* amorphous B93Y7 oxide: ML-r2SCAN+rVV10 (remark: a learned potential made the glass) E_form -2.67 eV/atom
* amorphous tellurium titanium hafnium silicon oxide (Ti/(Te+Ti+Hf+Si) = 0.33, Hf/(Te+Ti+Hf+Si) = 0.07, Si/(Te+Ti+Hf+Si) = 0.05): ML-r2SCAN+rVV10 (remark: a learned potential made the glass) E_form -2.08 eV/atom
* amorphous SiBN (atomic ratio Si:B:N = 22:56:22, 2.909 g/cm3): ML-r2SCAN+rVV10 (remark: a learned potential made the glass) E_form -0.17 eV/atom
* amorphous Ag–Ge–Te (19 at.% Ag, 60 at.% Ge and 21 at.% Te): ML-r2SCAN+rVV10 (remark: a learned potential made the glass) E_form 0.16 eV/atom
* amorphous Ta–Si (32 at.% Ta and 68 at.% Si, 2.179 g/cm3): ML-r2SCAN+rVV10 (remark: a learned potential made the glass) E_form 0.05 eV/atom
* amorphous B-Si-Hf-O-N (cation ratio B:Si:Hf = 39:35:26, N/(N+O) = 0.13): ML-r2SCAN+rVV10 (remark: a learned potential made the glass) E_form -2.72 eV/atom
* amorphous In–Au–Co (71 at.% In, 18 at.% Au and 11 at.% Co): ML-r²SCAN (remark: a learned potential made the glass) E_form 0.00 eV/atom
* amorphous La–Si–C (30 at.% La, 5 at.% Si and 65 at.% C, 3.052 g/cm3): ML-r2SCAN+rVV10 (remark: a learned potential made the glass) E_form -0.03 eV/atom
* amorphous In–Te–Se (4 at.% In, 34 at.% Te and 62 at.% Se): ML-r2SCAN+rVV10 (remark: a learned potential made the glass) E_form 0.05 eV/atom
* amorphous Ge18In6S53Se23: ML-r2SCAN+rVV10 (remark: a learned potential made the glass) E_form -0.18 eV/atom
* amorphous AlGaGeOx (Al:Ga:Ge = 43:38:19): ML-r2SCAN+rVV10 (remark: a learned potential made the glass) E_form -2.43 eV/atom
* amorphous Si0.673N0.327:H (51 at.% H, 1.806 g/cm3): ML-r2SCAN+rVV10 (remark: a learned potential made the glass) E_form -0.28 eV/atom
* amorphous Si0.455N0.545:H (12 at.% H, 2.081 g/cm3): ML-r2SCAN+rVV10 (remark: a learned potential made the glass) E_form -0.86 eV/atom
* amorphous Ni–Ag (85 at.% Ni and 15 at.% Ag): ML-r2SCAN+rVV10 (remark: a learned potential made the glass) E_form 0.25 eV/atom
* amorphous Co–Zr–Fe–B (69 at.% Co, 7 at.% Zr, 6 at.% Fe and 18 at.% B): ML-r²SCAN (remark: a learned potential made the glass) E_form -0.03 eV/atom
* amorphous SiTiBOx (Si:Ti:B = 61:25:14): ML-r2SCAN+rVV10 (remark: a learned potential made the glass) E_form -2.97 eV/atom